Approximate values from a learned model for possibly hypothetical materials

| compound | symmetry | theory | remark | result |
|---|---|---|---|---|
| LiMoO6P | No. 33 | ML-r2SCAN meta-GGA | - | average linear thermal expansion coefficient at 300 K 17.1 ppm/K |
| amorphous As26Ge11Se63 | - | ML-r2SCAN+D3 | a learned potential made the glass | energy of formation -0.08 eV atom⁻¹ |